Surrogate-model predictions

ML-r2SCAN+rVV10 gives the MnPt (101)/Al (100) interface an interfacial work of separation of 3.48 J/m^2.
ML-r2SCAN+rVV10 gives the Th (100)/ZrSi2 (001) interface an interfacial work of separation of 2.57 J/m^2.
ML-r2SCAN+rVV10 gives the ZrS (001)/SnF4 (001) interface (remark: this method failed a lab check: work of separation) an interfacial work of separation of 1.26 J/m^2.
ML-r2SCAN+rVV10 gives P63/mmc TaS2(0001) on P6222 NbSi2(0001) an interfacial work of separation of 1.56 J/m^2.
ML-r2SCAN+rVV10 predicts that F-43m CdTe(110) on P63mc CdS(11-20) has an interfacial work of separation of 0.24 J/m^2.
ML-r2SCAN+rVV10 gives P63/mmc Ti2GaN(0001) on Fm-3m CeO2(111) (remark: this method failed a lab check: work of separation) an interfacial work of separation of 3.76 J/m^2.
ML-r2SCAN+rVV10 gives the ScPdSb (110)/MgB4 (101) interface an interfacial work of separation of 1.95 J/m^2.
ML-r2SCAN+rVV10 gives Cu3Au (111)/B-terminated aluminium diboride-structured HfB2 (0001) (remark: this method has passed no lab check, and failed one on pairs that react) an interfacial work of separation of 3.61 J/m^2.
ML-r2SCAN+rVV10 gives the LaGa2 (0001)/Rh2O3 (010) interface (remark: this method failed a lab check: work of separation) an interfacial work of separation of 4.21 J/m^2.
ML-r2SCAN+rVV10 gives P-1 HfZrO4(001) [baddeleyite (001)] on I4/mmm Ba2ZrS4(001) an interfacial work of separation of 1.08 J/m^2.
ML-r2SCAN+rVV10 predicts that Pm-3n V3Si(100) on Pm-3m NdCd(100) has an interfacial work of separation of 3.02 J/m^2.
ML-r2SCAN+rVV10 predicts that the YH2 (111)/Mg2Ge (110) interface (remark: this method failed a lab check: work of separation) has an interfacial work of separation of 1.23 J/m^2.